Calculated results with some random noise added

{"compound": "HfO2", "space_group": "Pca21", "system": "one La atom in place of a host Hf atom next to substitutional Ta on the Hf site", "method": "approximate HSE06", "distance of the -1/-3 level below the conduction band [eV]": 0.76}
{"compound": "diamond cubic Si", "space_group": "Fd-3m", "system": "complex of a Bi_Si substitution and bismuth at a silicon site", "method": "approximate HSE06", "binding energy for E_F pinned at mid-gap [eV]": -0.51}